Learned estimates of DFT results for materials that may not exist (not first-principles results)

Calculations on the Sn(100)/1L-arsenene junction with ML-r²SCAN+rVV10 with HSE06 band edges (remark: this method failed a lab check) yield a Schottky barrier Φn of 0.7 eV.
Calculations on minrecordite CaZn(CO3)2 with ML-r²SCAN+U yield a shear elastic modulus of 43 GPa.
With ML-r²SCAN+U on a learned potential's paths, we obtain for Gd(i) diffusion in GdInNi2O5 (C2/m, No. 12) (ion charge: 3, path: the easiest) a migration barrier of 1.6 eV.
Calculations on LaNi2Ga2 (Fddd, No. 70) with ML-r²SCAN yield a shear elastic modulus of 23 GPa.
Calculations on the Ga3Sb2P(010) surface (Cc, No. 9) (from the bulk band edges) with ML-HSE yield a VBM depth below vacuum of 5.0 eV.
With ML-r²SCAN, we obtain for the Zn6Cu2BiPd11(0001) surface (R-3m, No. 166) a workfunction of 4.4 eV.
With ML-r²SCAN+rVV10 with HSE06 band edges, we obtain for F on Se's site in Cu2Al2Te3Se (C2) (in the growth that favours it most) (remark: further charges may be stable) a defect formation energy with EF halfway between the VBM and CBM of 2.6 eV.
Calculations on Hg0.1875Zn0.8125S0.25Se0.75/Al0.1875Ga0.8125P on GaAs(001) with ML-HSE06 + spin-orbit coupling (remark: this method failed a lab check) yield a ΔEv (Hg0.1875Zn0.8125S0.25Se0.75 relative to Al0.1875Ga0.8125P) of -0.4 eV.
With ML-r²SCAN, we obtain for the YCoGe3(010) surface (Cmmm, No. 65) a workfunction of 4.9 eV.
With ML-HSE06 + spin-orbit coupling, we obtain for the junction between In0.1875Ga0.8125As and GaAs0.1875Sb0.8125 (substrate: InP(001)) (remark: this method failed a lab check) a ΔEc (GaAs0.1875Sb0.8125 relative to In0.1875Ga0.8125As) of 0.6 eV.
Calculations on the (021) surface of Mn2PdAu (Cmmm) with ML-r²SCAN yield a surface formation energy of 1.5 J m-2.
With ML-r²SCAN+rVV10, we obtain for the (110) surface of Y3Pd2Ru3 (Cmcm) a surface formation energy of 1.8 J m-2.
Calculations on Al0.58Ti0.34B0.08O1.67 glass with ML-r²SCAN with HSE06's shift (remark: a learned potential made the glass; this method failed a lab check) yield an estimated Tauc optical gap of 4.3 eV.
Calculations on the Rh(111)/1L-PtTe2 junction with ML-r²SCAN+rVV10 yield a Wad (unrelaxed) of 2.0 J m-2.
Calculations on ZrCu5Al7 (Imm2, No. 44) with ML-r²SCAN yield an ωp of 4.2 eV.
With an ML model of a learned potential, we obtain for amorphous Si44Y33Al17Ti6 oxide a density of 3.4 g/cc.
Calculations on the (100) surface of YCoGa3Ge (I4mm) with ML-r²SCAN yield a surface formation energy of 1.2 J m-2.
Calculations on a Ni3Si contact to CdTe(110) with ML-r²SCAN yield an interface energy of 1.4 J m-2.
With ML-r²SCAN, we obtain for H in Ti at 550 K a free energy of grain boundary segregation of 0.0 eV.
With ML-r²SCAN, we obtain for Zr7GeMo16O64 (C2/m) an electron effective mass of 1.8 mₑ.
Calculations on the Cr–Te antisite pair in CrAsTe (Pca21, No. 29) (charge: 0) with ML-r²SCAN+rVV10 yield an antisite pair formation energy (nearby sites) of 4.1 eV.
With ML-r²SCAN with HSE06 band edges, we obtain for As on O's site in SrGa2Ge2O8 (P21/c) (remark: further charges may be stable) a (0/1−) defect level above the top of the valence band of 3.6 eV.
With ML-HSE, we obtain for Cl vacancy in Ca2TeCl2 (P-3m1) (remark: further charges may be stable) a (1+/0) defect level above the top of the valence band of 2.6 eV.
With ML-r²SCAN with HSE06 band edges, we obtain for a VCoSi contact to GaP(001) (remark: this method failed a lab check) a Schottky barrier Φn of 1.2 eV.